Estimates, from a fitted model

Columns: ML-estimated shear modulus [gigapascals]; ML-estimated melting point [K]; ML-estimated volume per atom [Å³ per atom]
LuNd7O12: 57 2454 16.03
orthorhombic Fe0.91Ir0.09Si2 (Cmce, No. 64): 120 1569 12.62
RbBSe2: 6.2 743 29.5
Mn2.3571Co0.0729Fe0.47Ca0.12Al1.98Si3O12: 100 1696 9.84
FeSeY: 41 1709 19.41
Fe0.75Ga0.25F3: 36 967 12.67
CoOTi3: 80 1817 12.93
hexagonal In3Ni (P63/mmc, No. 194): 33 819 20.4
B2BaO7Pr2: 42 1755 13.59
Ge2Mn2Ni: 53 1191 13.83
TmCo2B2: 100 1976 11.47
GaMo: 90 1689 15.17
BaFe(SiO3)2: 41 1585 13.35
Ta3Sn3Te16Rh6: 20 1238 26.1
HfZrV: 30 1718 20.0
IrSi4Ta3: 110 2226 14.80